Machine-learning estimates, not calculations

According to ML-predicted HSE06 hybrid DFT, Be on Zn's site next to Ga on In's site in InGaZnO4 (P2/m) (an ordered alloy) has an E_bind (> 0 is attractive) for Be_Zn^{0} + Ga_In^{0} → (Be_Zn–Ga_In)^{0} of -0.02 eV.

According to estimated HSE06 hybrid DFT, interstitial Zn adjacent to the Co interstitial (Zn_i–Co_i) in sphalerite (zinc monosulfide) has an E_bind (> 0 is attractive) for Co_i^{+} + Zn_i^{0} → (Co_i–Zn_i)^{+} of 0.58 eV.

At the ML-predicted HSE06 hybrid DFT level, a P substitutional on N adjacent to a Ge substitutional on Al (PN–GeAl) in w-aluminium nitride shows an E_bind (> 0 is attractive) for Ge_Al^{+} + P_N^{0} → (Ge_Al–P_N)^{+} of 0.46 eV.

According to ML-predicted HSE06 hybrid DFT, a substitutional Ru atom adjacent to a substitutional As atom (RuSi–AsSi) in c-elemental silicon has an E_bind (> 0 is attractive) for As_Si^{+} + Ru_Si^{+} → (As_Si–Ru_Si)^{2+} of -0.17 eV.

According to estimated HSE06 hybrid DFT, the N interstitial adjacent to a substitutional N atom (N_i–N_Ge) in α-germanium has an E_bind (> 0 is attractive) for N_Ge^{0} + N_i^{0} → (N_Ge–N_i)^{0} of 2.08 eV.

According to ML-estimated HSE06 hybrid DFT, an Y substitutional on Zn adjacent to an In substitutional on Zn (YZn–InZn) in wurtzite zinc monoxide (P63mc) has an E_bind (> 0 is attractive) for In_Zn^{+} + Y_Zn^{+} → (In_Zn–Y_Zn)^{2+} of -0.46 eV.

At the ML-estimated HSE06 hybrid DFT level, O on the Sn site adjacent to a C substitutional on Sn (OSn–CSn) in tetragonal rutile tin(IV) oxide shows an E_bind (> 0 is attractive) for C_Sn^{0} + O_Sn^{-} → (C_Sn–O_Sn)^{-} of 1.22 eV.

At the ML-estimated HSE06 hybrid DFT level, an In substitutional on Ge adjacent to a Be substitutional on Ge (InGe–BeGe) in alpha-quartz germanium(IV) oxide (P3121) shows an E_bind (> 0 is attractive) for Be_Ge^{2-} + In_Ge^{-} → (Be_Ge–In_Ge)^{3-} of -1.37 eV.

According to ML-estimated HSE06 hybrid DFT, a Sc substitutional on Hf adjacent to a P substitutional on Hf (ScHf–PHf) in ferroelectric orthorhombic hafnium(IV) oxide has an E_bind (> 0 is attractive) for P_Hf^{+} + Sc_Hf^{0} → (P_Hf–Sc_Hf)^{+} of 0.39 eV.

At the surrogate HSE06 hybrid DFT level, an O substitutional on S adjacent to a Mg substitutional on Mo (OS–MgMo) in 2H-moly disulfide (P63/mmc) shows an E_bind (> 0 is attractive) for Mg_Mo^{3-} + O_S^{0} → (Mg_Mo–O_S)^{3-} of 0.49 eV.

At the estimated HSE06 hybrid DFT level, interstitial C adjacent to a Re substitutional on C (C_i–Re_C) in 4H-carborundum shows an E_bind (> 0 is attractive) for Re_C^{+} + C_i^{0} → (Re_C–C_i)^{+} of 2.72 eV.

According to ML-HSE06 hybrid DFT, the H interstitial adjacent to a Si substitutional on O (H_i–Si_O) in wurtzite beryllium monoxide (P63mc) has an E_bind (> 0 is attractive) for Si_O^{2+} + H_i^{+} → (Si_O–H_i)^{3+} of 0.44 eV.

According to ML-predicted HSE06 hybrid DFT, the Cu interstitial adjacent to an As substitutional on N (Cu_i–As_N) in wurtzite gallium mononitride has an E_bind (> 0 is attractive) for As_N^{0} + Cu_i^{2+} → (As_N–Cu_i)^{2+} of 0.38 eV.

At the surrogate HSE06 hybrid DFT level, the Na interstitial adjacent to O on the N site (Na_i–O_N) in disilicon dinitride oxide (Si2N2O) (Cmc21) shows an E_bind (> 0 is attractive) for p-type limit, EF = Ev of -1.11 eV.

According to estimated HSE06 hybrid DFT, interstitial Al adjacent to a Re substitutional on Al (Al_i–Re_Al) in theta-aluminum(III) oxide has an E_bind (> 0 is attractive) for p-type limit, EF = Ev of -2.52 eV.

According to surrogate HSE06 hybrid DFT, Sc on Ga's site next to Sn on Ga's site in beta-Ga2O3 (C2/m) has an E_bind (> 0 is attractive) for Fermi level at the host's own trapped hole's level of 0 eV.